Surrogate-model predictions

According to ML-HSE06, the complex formed by a Cl interstitial defect and a substitutional Ni impurity at the Ga site (Clᵢ–Ni_Ga) in GaP (gallium(III) phosphide) (remark: shallow levels aren't counted) has an ε(-/2-) − Ev of 1.63 eV. According to ML-HSE06, Be on Ga's site next to interstitial O in beta-Ga2O3 (C2/m) (remark: shallow levels aren't counted) has an ε(2+/+) − Ev of 0.53 eV. According to estimated r²SCAN, Cl migration by the vacancy mechanism in Y3Al5O12 (Ia-3d) (garnet, on O's site, paired with a vacancy of O, charge +1) has a migration barrier of 3.44 eV. At the ML-predicted HSE06 level, migration of the Pd interstitial in Si (elemental silicon) (charge state +1) shows a migration barrier of 0.27 eV. According to surrogate HSE06, interstitial H next to interstitial Li in 4H-SiC (P63mc) has an E_bind for EF = Ev + Eg/2 (> 0 is attractive) of 0.8 eV. At the ML-HSE06 level, the complex formed by a substitutional Nb impurity at the W site and a substitutional B impurity at the W site (Nb_W–B_W) in 2H-tungsten disulphide shows an E_bind for neutral pair from neutral constituents (> 0 is attractive) of 0.31 eV. At the estimated HSE06 level, Y migration by the interstitial mechanism in GaAs (F-43m) (zinc-blende, charge +1) shows a migration barrier of 1.46 eV. According to ML-predicted HSE06, migration of the N interstitial in ordered ferroelectric Hf₀.₅Zr₀.₅O₂ (charge state -1) has a migration barrier of 1.2 eV. At the ML-HSE06 level, the complex formed by a substitutional Si impurity at the Hf site and a substitutional Fe impurity at the Hf site (Si_Hf–Fe_Hf) in monoclinic hafnium dioxide (P2₁/c) (remark: shallow levels aren't counted) shows an ε(+/0) − Ev of 0.82 eV. According to estimated HSE06, the complex formed by a substitutional S impurity at the N site and a substitutional P impurity at the B site (S_N–P_B) in hexagonal boron nitride (remark: shallow levels aren't counted) has an ε(3+/+) − Ev of 1.52 eV. According to ML-HSE06, the complex formed by a Co interstitial defect and a substitutional Mg impurity at the Zn site (Coᵢ–Mg_Zn) in ZnSe (zinc(II) selenide) (remark: shallow levels aren't counted) has an ε(2+/+) − Ev of 0.37 eV. At the ML-predicted HSE06 level, the complex formed by a Fe interstitial defect and a F interstitial defect (Feᵢ–Fᵢ) in alpha-aluminium oxide (remark: shallow levels aren't counted) shows an ε(3+/2+) − Ev of 0.6 eV.